Estimates, from a fitted model

# ML-estimated bulk modulus [GPa]; ML-estimated thermal conductivity [W m⁻¹ K⁻¹]
Ga$_{0.65}$Al$_{0.35}$PO$_4$ | 37, 3.10
AlVO$_4$ | 120, 4.45
NaCoCl$_3$ | 22, 1.33
Nb4Bi2Si (I4/mcm) | 110, 7.1
HoMg$_2$ | 46, 18.1
Fe22Re | 160, 30.5
Zr3Ge | 110, 9.5
VGaO$_4$ | 110, 3.86
rubidium cadmium nickel fluoride (RbCdNi2F7) | 71, 2.17
H$_9$C$_6$SeNO$_7$ | 14, 1.62
EuMnH$_9$ | 30, 2.64
MnH2O6 | 17, 2.92
SeF | 11, 1.65
ReTeP0.08S0.92 | 65, 4.34
Na$_{2.6}$Li$_{1.4}$H$_8$N$_4$ | 21, 2.30
BaH2O5Se | 41, 1.39
Ta$_2$InC | 210, 30.4
K$_2$Ni$_4$P$_4$S$_{15}$ (C2/c, no. 15) | 26, 2.24
LaMn$_{0.75}$Ga$_{0.25}$O$_3$ | 150, 2.73
K$_2$PdBr$_6$ | 16, 0.78
Nb$_{0.95}$S$_{0.05}$ | 180, 19.5
Na$_2$InGa$_2$BO$_7$ | 90, 3.46
Y$_{0.02}$Mg$_{2.98}$Sb$_2$ | 39, 1.60
La6Se4BrN3 | 62, 1.63
HoVSi | 100, 6.9
TiMn$_2$Sb$_{12}$ | 56, 3.20
ZnN$_2$ | 80, 7.4